These calculated values have been blurred a little, so none is exact.

Estimated (0/-) acceptor level above the valence band for the lanthanum–chlorine complex (La_Zr–Cl_O) in baddeleyite (ZrO2) (approximate hybrid DFT (HSE06)): 4.8 eV.
The (0/2-) transition level above the valence band that approximate DFT (r2SCAN) assigns to the strontium–magnesium complex (Sr_La–Mg_Al) in rhombohedral perovskite AlLaO3 is 0.1 eV.
For reference, the approximate hybrid DFT (HSE06) (2-/3-) triple acceptor level above the valence band for the yttrium–carbon complex (Y_Hf–C_O) in monoclinic HfO2 is about 3.90 eV.
The predicted (2+/+) double donor level above the valence band for the nitrogen–boron complex (N_i–B_Al) in AlN, using approximate DFT (r2SCAN), is about 0.70 eV.
For Al on Sn's site in rutile SnO2 (P42/mnm), approximate DFT (r2SCAN) gives the (0/-) acceptor level above the valence band as about 0.3 eV.
Within approximate PBE0, the (-/3-) transition level above the valence band for silicon-site phosphorus in orthorhombic Si2N2O (Cmc2_1) (remark: some electrons of P_Si(-3) may be the host's own) comes to 6.1 eV.
